Output of a DFT surrogate for real and hypothetical materials:

Na$_8$Fe$_2$O$_7$ in Immm
functional: ML-r²SCAN+U
largest on-site spin moment (sphere-integrated): 3.72 μB

Ga3Cu5Pt3Au in P-1
functional: ML-r2SCAN meta-GGA
largest on-site spin moment (sphere-integrated): 0.39 μB